# ML estimates for real and hypothetical materials (not first-principles results)

Calculations on BiZn6IO12 in R-3, No. 148 with ML-r2SCAN yield an effective mass of electrons of 0.32 m_e. Calculations on a (100)-oriented surface of Na3PuV2S6 in C2/m, No. 12 (from the bulk band edges) with ML-HSE06 yield a valence band maximum below the vacuum level of 4.76 eV. With ML-r2SCAN, we obtain for CaSnO2 in C2/c, No. 15 a predicted electronic band gap of 1.31 eV. Calculations on RbNaGeF6 in P312, No. 149 with ML-r2SCAN yield an effective mass of electrons of 0.68 m_e.